Neural-network predictions for materials that may not exist (not first-principles results)

Formula, Space group, Method, Distance to the next conduction band of its spin [eV]
Cs₂RbUSe₄, Pc, ML-r2SCAN+rVV10, 0.0
FeCa₇Mn₆Pm₂O₂₃, P1, ML-r2SCAN+U, 0.3
Cs₂LiCrI₆, P3̄m1, ML-r2SCAN+U, 0.0
HfTi₂V₉Se₃O₃₆, I222, ML-r2SCAN+U, 0.1